Compound	Functional	Remark	Predicted gap with tail states [eV]
a-Mg0.52Ta0.48O1.45N0.18	ML-r2SCAN meta-GGA	a learned potential made the glass	3.30